Calculated results with some random noise added

According to approximate HSE06, Y at a site normally held by Hf paired with one N atom in place of a host O atom at nearest-neighbour distance in monoclinic HfO2 has a +4/+3 thermodynamic level below the CBM of 5.11 eV. At the approximate r2SCAN level, Cr_Mo bound to a nearest-neighbour Mo vacancy in bcc Mo shows a migration barrier (in all three dimensions) of 1.34 eV. According to approximate r2SCAN, the 0 state of Sn interstitial in AlN (P63mc) (wurtzite) (remark: r2SCAN's barrier changed by +0.33 eV from the smaller supercell to the larger, so it may not be converged in the cell's size) has a hopping barrier for long-range diffusion (within the (0 0 1) plane) of 0.91 eV. According to approximate HSE06, sodium on the zinc site beside a N_O substitution in wurtzite ZnO (P63mc) (remark: a level of Na_Zn may be missing) has a binding energy (positive if they attract) (N_O(0) + Na_Zn(-1) → N_O–Na_Zn(-1)) of 0.51 eV. According to approximate r2SCAN, tungsten migration by the interstitial mechanism in In2O3 (Ia-3) (bixbyite, charge +4) (remark: In r2SCAN a form with the displaced host atom further from the guest, or the host further rearranged, lies up to 1.2 eV below the lowest compact form; If the spin changes on the way, to 2 unpaired electrons, the barrier in r2SCAN could be as low as 1.58 eV; If the spin changes on the way, to 2 unpaired electrons, the barrier in HSE06 could be as low as 1.50 eV) has a kinetic barrier to long-range diffusion (in all three dimensions) of 1.45 eV. At the approximate r2SCAN level, interstitial In diffusion in HfZrO4 (Pc) (ordered ferroelectric, charge +1) shows an activation energy for migration (along [1 0 0]) of 1.28 eV. According to approximate HSE06, Hf on the Zr site beside C in place of one O atom in monoclinic ZrO2 (remark: the host may rearrange around C_O(+4)) has an energy gain upon C_O(+4) + Hf_Zr(0) → C_O–Hf_Zr(+4) of -0.35 eV. At the approximate HSE06 level, C substituting for As directly beside the V_As defect in zinc-blende BAs (remark: C_As–v_As(0) can rearrange into a lower defect; at or just beyond a band edge in HSE06) shows a transition level for +1/0 relative to the VBM of 0.36 eV.